Neural-network predictions for materials that may not exist.

According to ML-r2SCAN, F1 Pd2 in P4$_{2}$/n, #86 has an intrinsic resistivity at 300 K of 52 μΩ-cm.
According to ML-r2SCAN, C2 Hf3 P1 Sc1 Zn1 in P4mm, #99 has an intrinsic resistivity at 300 K of 23.8 μΩ-cm.
According to ML-r2SCAN, Ca8In2Ge in C2/m has an intrinsic resistivity at 300 K of 76 μΩ-cm.
At the ML-PBEsol level, TaRh2Pt in P4/mmm shows an intrinsic resistivity at 300 K of 14.3 μΩ-cm.